compound & space group & method & static dielectric constant \\
\hline
tetragonal Na$_{4}$UO$_{5}$ & I4/m, #87 & ML-DFT (r2SCAN) & 10 \\
monoclinic GaSc$_{2}$N$_{3}$ & Cm, #8 & ML-r²SCANh & 23 \\